Rough figures, taken from calculations and perturbed at random

4H-SiC (P63mc), As on Si's site next to As on Si's site by approximate HSE06 -> binding energy (positive if they attract) (As_Si(+1) + As_Si(+1) → As_Si–As_Si(+2)) -0.54 eV